Estimated by a model fitted to DFT

diamond cubic Si [Fd-3m], Au on Si's site next to interstitial Ni / ML-predicted DFT-HSE06 / Eb for Au(Si)⁺¹ + Ni(i)⁰ -> (Au(Si)–Ni(i))⁺¹ (positive if bound) 0.64 eV
3C-SiC [F-43m], Al on Si's site next to N on Si's site / ML-DFT-HSE06 / Eb for neutral pair from neutral constituents (positive if bound) 2.45 eV